At the ML-GW (G₀W₀@r²SCAN) level, SrInMoF6 (P-31c) shows a predicted bandgap energy of 5.1 eV.
According to ML-HSE, CaSi2Y2O8 (Pnma) has a predicted bandgap energy of 6.5 eV.
At the ML-HSE level, AgHg2AuSe4 (C2/c) shows a predicted bandgap energy of 0.0 eV.
According to ML-HSE, Sr2MgReN4 (P21/m) has a predicted bandgap energy of 0.4 eV.
At the ML-HSE level, Pb12H16Cl4N2O6Pt (P-1) shows a predicted bandgap energy of 2.6 eV.
According to ML-G0W0 with spin-orbit coupling, Zr2NbSe6 (C2/m) has a predicted bandgap energy of 0.5 eV.
According to ML-HSE06+D3, Mg4OTe2S (I-4) has a predicted bandgap energy of 2.7 eV.
According to ML-HSE, AgScSe2 (P-3m1) has a predicted bandgap energy of 1.5 eV.